Output of a DFT surrogate for known or invented materials

ML-r²SCAN run on ScCu2Ga/BP(001) interface finished: interface energy E_int = 0.6 J/m2